Output of a DFT surrogate for known or invented materials

ML-DFT-r2SCAN run on Hf₈Si₃C₃NO (P6₃/mmc) finished: sound velocity v_T (shear mode) = 3.29 km s⁻¹